## ScIn2Al (Fm-3m)
ML-r²SCAN results
states at the Fermi level: 0.440 per eV per atom

## HfTaCo₂ (No. 11)
ML-r²SCAN results
states at the Fermi level: 0.620 per eV per atom

## Hf₂Mn₃Si (No. 194)
ML-r²SCAN results
states at the Fermi level: 0.547 per eV per atom

## CaScInGa (No. 99)
ML-r²SCAN results
states at the Fermi level: 0.499 per eV per atom

## As2CaP (Amm2)
ML-r2SCAN+rVV10 results
states at the Fermi level: 0.155 per eV per atom

## Sc₆SnTe₅ (No. 12)
ML-r2SCAN+rVV10 results
states at the Fermi level: 0.607 per eV per atom

## Co₄PdSe₈ (No. 12)
ML-r²SCAN results
states at the Fermi level: 0.353 per eV per atom

## PbAg₃Se₃ (No. 148)
ML-r2SCAN+rVV10 results
states at the Fermi level: 0.479 per eV per atom

## CaUZnGa (F-43m)
ML-r²SCAN results
states at the Fermi level: 0.356 per eV per atom

## Y₃Pt₂SbIn₃ (No. 189)
ML-r²SCAN results
states at the Fermi level: 0.384 per eV per atom

## Y3Ag2Ga (P-3m1)
ML-r²SCAN results
states at the Fermi level: 0.658 per eV per atom

## Y₃Cu₃Bi₁₃MoRh₈ (No. 123)
ML-r²SCAN results
states at the Fermi level: 0.443 per eV per atom

## BaRhPtP (No. 129)
ML-r²SCAN results
states at the Fermi level: 0.348 per eV per atom

## BaPa4O10 (I4/mmm)
ML-r²SCAN results
states at the Fermi level: 0.391 per eV per atom

## NdMgC (P212121)
ML-r²SCAN results
states at the Fermi level: 0.407 per eV per atom

## MgBaIn₂ (No. 61)
ML-r²SCAN results
states at the Fermi level: 0.283 per eV per atom